(0001)-oriented InTiFe2 surface (space group R-3m) by ML-r2SCAN → adsorption energy of H by r2SCAN -0.5 eV
(0001)-oriented Ti3FeCu2S8 surface (space group R-3m) by ML-RPBE → adsorption energy of H by RPBE 0.1 eV
(112)-oriented PtSr3BO2N surface (space group P4/nmm) by ML-RPBE → adsorption energy of Cl by RPBE -2.3 eV
(010)-oriented Zn3MgY4 surface (space group Pmmm) by an ML model of the study of adsorption in HSE06 (starting from r2SCAN's structures) → adsorption energy of O by HSE06 -3.0 eV
(0001)-oriented Zr12Se4C9Bi6 surface (space group P-31m) by ML-BEEF-vdW, on RPBE's structures → adsorption energy of F by BEEF-vdW 0.6 eV
(301)-oriented Zn2Rh5Cr surface (space group I4/mmm) by ML-RPBE → adsorption energy of CO by RPBE -1.8 eV
Sr5Ni2Sb (space group I4/mcm), (101) surface by ML-r2SCAN → adsorption energy of H by r2SCAN -0.9 eV
(150)-oriented NbTi2MgN4 surface (space group Cmmm) by ML-RPBE → adsorption energy of F by RPBE -1.6 eV